Surrogate-model predictions

ML-predicted r2SCAN+rVV10 run on film of Fe (100) on CaAg (111) finished: work of separation W_sep = 2.1 J/m²
ML-predicted r2SCAN+rVV10 run on Ag (111) on a Na2O (110) substrate (remark: this method failed a lab check: a work of adhesion's change between two substrates) finished: work of separation W_sep = 0.8 J/m²
ML-predicted r2SCAN+rVV10 run on film of V3Sb (100) on NbGe2 (10-10) finished: work of separation W_sep = 3.6 J/m²
ML-predicted r2SCAN+rVV10 run on film of Co2Si (101) on AgAlSe2 (110) (remark: this method failed a lab check: work of separation) finished: work of separation W_sep = 2 J/m²
ML-predicted r2SCAN+rVV10 run on film of Pb (111) on ZrGe (001) finished: work of separation W_sep = 1.4 J/m²
ML-predicted r2SCAN+rVV10 run on film of Cr3C (011) on rhombohedral Ga2O3 (01-12) (remark: this method failed a lab check: work of separation) finished: work of separation W_sep = 3.1 J/m²
ML-predicted r2SCAN+rVV10 run on film of Cu2SnTe3 (010) on K3Bi (0001) (remark: this method failed a lab check: work of separation) finished: work of separation W_sep = 0.8 J/m²
ML-predicted r2SCAN+rVV10 run on film of MgPd (110) on HfS3 (001) (remark: this method failed a lab check: work of separation) finished: work of separation W_sep = 1.2 J/m²
ML-predicted r2SCAN+rVV10 run on film of CoGe (110) on Cu2ZnSiS4 (010) (remark: this method failed a lab check: work of separation) finished: work of separation W_sep = 1.2 J/m²
ML-predicted r2SCAN+rVV10 run on I4/mmm Pt2Si(101) on P6/mmm NbB2(0001) finished: work of separation W_sep = 4.2 J/m²
ML-predicted r2SCAN+rVV10 run on P4/mmm TiAlN2(110) [rock salt (100)] on Fm-3m Cu(110) finished: work of separation W_sep = 1.9 J/m²
ML-predicted r2SCAN+rVV10 run on film of SnS2 (0001) on AlN (0001)B finished: work of separation W_sep = 0.8 J/m²